Q: What does ML-r2SCAN give for LaCd2Ga2 (I4/mmm)?
A: The bulk elastic modulus is 71 GPa.